Surrogate-model predictions

[ML-predicted r²SCAN+rVV10] ZrS (001) grown on LaGa2 (0001): work of separation = 1.56 J/m²
[ML-predicted r²SCAN+rVV10] BiFeO3 (11-20) grown on rhombohedral LaAlO3 (10-14): work of separation = 3.27 J/m²
[ML-predicted r²SCAN+rVV10] BaS3 (100) grown on RbHoS2 (0001): work of separation = 0.44 J/m²
[ML-predicted r²SCAN+rVV10] Ir (111) on a Ta-terminated Ta2N (0001) substrate (remark: this method has passed no lab check, and failed one on pairs that react): work of separation = 6.78 J/m²
[ML-predicted r²SCAN+rVV10] TiN (100) grown on LiRhO2 (0001) (remark: this method failed a lab check: work of separation): work of separation = 0.89 J/m²
[ML-predicted r²SCAN+rVV10] SnO2 (100) grown on InGaP2 (112) [zincblende (110)]: work of separation = 1.25 J/m²
[ML-predicted r²SCAN+rVV10] Cu2ZnGeS4 (001) grown on TmOI (001): work of separation = 0.38 J/m²
[ML-predicted r²SCAN+rVV10] Ru2B3 (10-12) grown on TaN (10-11) [P-6m2]: work of separation = 4.48 J/m²
[ML-predicted r²SCAN+rVV10] Im-3m W(110) on R-3 CaSnO3(01-12) (remark: this method failed a lab check: work of separation): work of separation = 2.28 J/m²
[ML-predicted r²SCAN+rVV10] K3OI (110) grown on ZnSnF6 (01-12): work of separation = 0.54 J/m²
[ML-predicted r²SCAN+rVV10] Pm-3m YZn(100) on Fm-3m NaI(110) (remark: this method failed a lab check: work of separation): work of separation = 0.56 J/m²
[ML-predicted r²SCAN+rVV10] AlN (10-10) grown on MnPS3 (001): work of separation = 0.61 J/m²
[ML-predicted r²SCAN+rVV10] Fm-3m Au(110) on Fm-3m Li2S(111) (remark: this method failed a lab check: work of separation): work of separation = 0.79 J/m²
[ML-predicted r²SCAN+rVV10] Pnma NiGe(001) on Pbcn W2C(010): work of separation = 3.47 J/m²
[ML-predicted r²SCAN+rVV10] P21/m TaS3(10-2) on I4/mmm Ca4Sb2O(001) (remark: this method failed a lab check: work of separation): work of separation = 0.39 J/m²
[ML-predicted r²SCAN+rVV10] I4/mmm Bi2O2Se(101) on R-3m Bi2GeTe4(0001): work of separation = 0.32 J/m²
[ML-predicted r²SCAN+rVV10] Ru5Si3 (110) grown on CaZrO3 (100) (remark: this method failed a lab check: work of separation): work of separation = 1.94 J/m²
[ML-predicted r²SCAN+rVV10] PdAs2 (110) grown on AlB2 (10-11): work of separation = 1.87 J/m²
[ML-predicted r²SCAN+rVV10] hexagonal Co (0001) grown on TaC (100): work of separation = 3.12 J/m²
[ML-predicted r²SCAN+rVV10] PdGe (101) grown on Ti5Al2C3 (0001): work of separation = 4.04 J/m²
[ML-predicted r²SCAN+rVV10] MoB2 (10-11) grown on RuAl (111): work of separation = 5.02 J/m²
[ML-predicted r²SCAN+rVV10] P42/mnm IrO2(100) on R-3c LaCuO3(01-12): work of separation = 2.43 J/m²
[ML-predicted r²SCAN+rVV10] Cu (111) on a SrO (001) substrate (remark: this method failed a lab check: a work of adhesion's change between two substrates): work of separation = 0.9 J/m²
[ML-predicted r²SCAN+rVV10] Pnma TiB(210) on P63/mmc Ti2AlN(10-10): work of separation = 2.22 J/m²